Properties predicted by machine learning (not simulated directly):

Within ML-HSE06 with spin–orbit coupling, the MgSTe (Te fraction 0.125)–Zn₀.₈₁₂₅Cd₀.₀₆₂₅Mg₀.₁₂₅Se heterointerface on InP(001) (remark: this method failed a lab check) is found to have an electron barrier from the first layer into the second of -0.7 eV.
the In₀.₃₇₅Ga₀.₆₂₅As₀.₄₃₇₅P₀.₅₆₂₅–In₀.₃₁₂₅Al₀.₃₇₅Ga₀.₃₁₂₅As heterointerface on InP(001) was studied in ML-HSE06 with spin–orbit coupling (remark: this method failed a lab check), where its electron barrier from the first layer into the second equals 0.1 eV.
the InAlAs (In fraction 0.1875)–InAlP (In fraction 0.5625) heterointerface on GaAs(001) was studied in ML-HSE06 with spin–orbit coupling (remark: this method failed a lab check), where its electron barrier from the first layer into the second equals 0.0 eV.
Within ML-HSE06 with spin–orbit coupling, the In₀.₁₈₇₅Al₀.₁₂₅Ga₀.₆₈₇₅Sb–InAlAs (In fraction 0.4375) heterointerface on AlSb(001) (remark: this method failed a lab check) is found to have an electron barrier from the first layer into the second of -0.3 eV.
the ZnCdSe (Zn fraction 0.125)–CdMgSe (Cd fraction 0.125) heterointerface on InP(001) was studied in ML-HSE06 with spin–orbit coupling (remark: this method failed a lab check), where its electron barrier from the first layer into the second equals 1.0 eV.
the aluminum phosphide–AlGaAs (Al fraction 0.5) heterointerface on GaAs(110) was studied in ML-HSE06 with spin–orbit coupling (remark: this method failed a lab check), where its electron barrier from the first layer into the second equals 0.6 eV.
the indium arsenide–InAlP (In fraction 0.75) heterointerface on InP(110) was studied in ML-HSE06 with spin–orbit coupling (remark: this method failed a lab check), where its electron barrier from the first layer into the second equals 0.6 eV.
InAs0.125P0.875/AlSb on InP(001) was studied in ML-HSE06 with spin–orbit coupling (remark: this method failed a lab check), where its electron barrier from the first layer into the second equals 0.6 eV.
the indium arsenide–Al₀.₃₇₅Ga₀.₆₂₅As₀.₆₂₅Sb₀.₃₇₅ heterointerface on InP(001) was studied in ML-HSE06 with spin–orbit coupling (remark: this method failed a lab check), where its electron barrier from the first layer into the second equals 0.9 eV.
Within ML-HSE06 with spin–orbit coupling, Al0.125Ga0.875P/Ge on Ge(110) (remark: this method failed a lab check) is found to have an electron barrier from the first layer into the second of -0.1 eV.
Within ML-HSE06 with spin–orbit coupling, In0.8125Al0.1875As0.625P0.375/AlAs0.75Sb0.25 on GaSb(001) (remark: this method failed a lab check) is found to have an electron barrier from the first layer into the second of 0.5 eV.
the InAlAs (In fraction 0.5)–In₀.₆₈₇₅Ga₀.₃₁₂₅As₀.₂₅P₀.₇₅ heterointerface on Al₀.₃₇₅Ga₀.₆₂₅Sb(001) was studied in ML-HSE06 with spin–orbit coupling (remark: this method failed a lab check), where its electron barrier from the first layer into the second equals -0.2 eV.
the In₀.₆₂₅Al₀.₀₆₂₅Ga₀.₃₁₂₅As₀.₆₂₅P₀.₃₇₅–indium arsenide heterointerface on In₀.₆₈₇₅Ga₀.₃₁₂₅As(001) was studied in ML-HSE06 with spin–orbit coupling (remark: this method failed a lab check), where its electron barrier from the first layer into the second equals -0.3 eV.
Within ML-HSE06 with spin–orbit coupling, the In₀.₁₈₇₅Ga₀.₈₁₂₅As₀.₁₈₇₅P₀.₈₁₂₅–AlAsP (P fraction 0.0625) heterointerface on AlSb(001) (remark: this method failed a lab check) is found to have an electron barrier from the first layer into the second of 0.3 eV.
the InGaSb (In fraction 0.1875)–In₀.₅₆₂₅Ga₀.₄₃₇₅As₀.₅₆₂₅Sb₀.₄₃₇₅ heterointerface on GaAs(110) was studied in ML-HSE06 with spin–orbit coupling (remark: this method failed a lab check), where its electron barrier from the first layer into the second equals -0.1 eV.
Within ML-HSE06 with spin–orbit coupling, the ZnSeTe (Te fraction 0.1875)–InAsP (P fraction 0.5625) heterointerface on InP(001) (remark: this method failed a lab check) is found to have an electron barrier from the first layer into the second of -0.6 eV.